We used a machine-learned model to estimate what the named method would give for every value below; these are not calculations or measurements. Some random noise has been added.

The surrogate r2SCAN+rVV10 result for the impurity-modified work of separation of Pb(111)/tungsten carbide-type TaN(10-10) with an amount of H equivalent to 0.81 ML between film and substrate (remark: this method has passed no lab check, and failed one on pairs that react) is about 0.1 J/m².
The surrogate r2SCAN prediction for the relaxed work of separation (impurity left on the energetically preferred surface) of tungsten carbide-type TaN(10-10) covered first with 10.5 atoms/nm² of O and then with Cr(110) (remark: not checked against measurements) is 0.5 J/m².
For a system consisting of a single Ga atom replacing Si at the interface that Si(001) forms with WSi2 (remark: an idealized interface), the surrogate r2SCAN segregation energy per atom (most stable interface position minus a position inside the semiconductor) is about -0.6 eV.
This section concerns the TiPt3/Si(111) interface with In occupying one Si site (remark: an idealized interface), whose segregation energy per atom (most stable interface position minus a position inside the semiconductor) in surrogate r2SCAN is -0.9 eV.
For a single Co interstitial as a nearest neighbour of the Zn-on-La substitution in LaAlO3, we find the surrogate HSE06 pair stabilization energy (energy saved by combining two neutral defects into a neutral complex) to be 5.8 eV.
Applied to a complex of an extra Al atom between lattice sites and B at an interstitial site at nearest-neighbour separation in SiGe (remark: all defects neutral), surrogate HSE06 gives the defect-pair binding energy as 1.89 eV.
In surrogate r2SCAN, the work of separation (relaxed separated slabs minus the joined interface, per unit area, with the impurity on its preferred side) associated with zircon-type ZrSiO4(101) coated with Sn(100), with 6.8e14 atoms/cm² of Cl at the boundary (remark: not checked against measurements) is about 1.08 J/m².
The entry for Sn occupying one Ge site as a nearest neighbour of Ni at an interstitial site in SiGe, ordered as zinc blende (the real alloy is random) records the surrogate HSE06 defect-pair binding energy (all species neutral, positive for attraction) as about 0.13 eV.
For interstitial C at the boundary between Si(111) and a film of Hf3Si2 (remark: an idealized interface), the best-site segregation energy expected from surrogate r2SCAN is -2.7 eV.
The surrogate r2SCAN number for the interfacial work of separation of an interface holding 1.10 ML of Cl between Y(0001) and β-YF3-type YF3(010) (remark: not checked against measurements) is 0.09 J/m².
For the first-neighbour pair formed by an adsorbed W atom and a vacancy left by a missing Mo atom in monolayer MoTe2, the pair dissociation energy (energy needed to split the neutral pair into isolated neutral defects) at the surrogate HSE06 level of theory is 4.1 eV.
In this work, the segregation energy (negative when the best interface site is more stable than a site inside the semiconductor) for the Sn-on-Ge substitution at the interface between Ni2Ge (Co2Si type) and Ge(110) (remark: an idealized interface) at the surrogate r2SCAN level is -0.2 eV.
The short answer is that the surrogate r2SCAN segregation energy per atom (most stable interface position minus a position inside the semiconductor) for Mg at a site normally held by Si at the interface that Si(001) forms with RhIn (relaxed from COD 1539275) (remark: an idealized interface) is -3.8 eV.
